Machine-learning estimates, not calculations

Task: estimate the ML-estimated HSE06 result for In on Ga's site next to Mo on Ga's site in β-Ga2O3 [C2/m] (remark: shallow levels aren't counted).
Answer: transition level above valence band (+3/+2) 1.31 eV

Q: What does estimated HSE06 give for Al on Mo's site next to Si on S's site in 2H-MoS2 [P63/mmc] (remark: shallow levels aren't counted)?
A: The transition level above valence band (-1/-2) is 0.71 eV.

Task: estimate the ML-predicted HSE06 result for an O–Fe defect pair (Oᵢ–Feᵢ) in 2H-tungsten(IV) sulfide (remark: shallow levels aren't counted).
Answer: transition level above valence band (+1/0) 0.38 eV

Q: What does estimated HSE06 give for As on In's site next to Hf on Ga's site in CuAu-I ordered InGaAs2 [P-4m2] (an ordered alloy) (remark: shallow levels aren't counted)?
A: The transition level above valence band (+2/+1) is 0.2 eV.